Rough figures, taken from calculations and perturbed at random

## monoclinic ZrO2, nearest-neighbour configuration of substitutional La on the Zr site and a single Hf atom replacing Zr
approximate HSE06 results
pair binding energy at total charge -1: -0.28 eV

## baddeleyite-type HfO2, Al_Hf-Nb_Hf pair
approximate HSE06 results
binding energy (attraction positive) for Al_Hf(-1) + Nb_Hf(0) → Al_Hf–Nb_Hf(-1): 0.39 eV

## 4H-SiC, V_C vacancy next to a silicon vacancy
approximate HSE06 results
remark: v_Si can rearrange into a lower defect
E_B (neutral): 4.86 eV

## Ga2O3 (C2/m), Li migration by the interstitial mechanism, β-phase, charge +1
approximate HSE06 results
diffusion barrier (along [0 1 0]): 0.11 eV

## α-Al2O3, first-neighbour pair formed by one Cl atom in place of a host O atom and Zn at a site normally held by Al
approximate HSE06 results
binding energy associated with Cl_O(+1) + Zn_Al(0) → Cl_O–Zn_Al(+1): 0.68 eV